α-(UO₂)₂(C₂O₄)(OH)₂·2H₂O
functional: ML-r2SCAN+rVV10
mean electron mass: 28 m_e

AsPS3 (space group P-1)
functional: ML-r2SCAN+rVV10
mean electron mass: 1.12 m_e

SrN₂I₂ (space group C2/c, monoclinic)
functional: ML-r2SCAN+rVV10, without spin-orbit coupling, over all directions
mean electron mass: 1.02 m_e

CaMgHf₂O₆ (space group C2/c, monoclinic)
functional: ML-HSE06 with spin-orbit coupling where it matters, over all directions
mean electron mass: 1.11 m_e

C₁₇H₁₃BF₄N₂O₃ (space group P1̄, triclinic)
functional: ML-r2SCAN+rVV10
mean electron mass: 6.9 m_e

AgZnRhF₆ (space group P4₂nm, tetragonal)
functional: ML-r²SCAN
mean electron mass: 3.2 m_e

BaBiAuS3 (space group P21/m)
functional: ML-r2SCAN+rVV10
mean electron mass: 0.40 m_e

ZrS₂I₂ (space group P1̄, triclinic)
functional: ML-r2SCAN+rVV10
mean electron mass: 3.2 m_e

Zr₂SiN₄ (space group Fddd, orthorhombic)
functional: ML-r²SCAN
mean electron mass: 0.53 m_e

Ca₂F₅ (space group P1̄, triclinic)
functional: ML-r²SCAN
mean electron mass: 14.1 m_e

Rb₂FeF₄ (space group I4/mmm, tetragonal)
functional: ML-r2SCAN+U
mean electron mass: 0.53 m_e

AgMn₂InSe₄ (space group I4̄2m, tetragonal)
functional: ML-r2SCAN+rVV10
mean electron mass: 0.211 m_e

Zn(ClO₄)₂·2H₂O (space group C2/m, monoclinic)
functional: ML-r2SCAN+rVV10
mean electron mass: 0.59 m_e

Cs₂ZnCdAs₂ (space group P4̄m2, tetragonal)
functional: ML-r2SCAN+rVV10
mean electron mass: 0.149 m_e

Ge₇H₁₁MnN₂O₄P (space group P2₁, monoclinic)
functional: ML-r2SCAN+rVV10
mean electron mass: 1.68 m_e

CsRb(SH)₂ (space group P2₁/c, monoclinic)
functional: ML-r²SCAN
mean electron mass: 0.42 m_e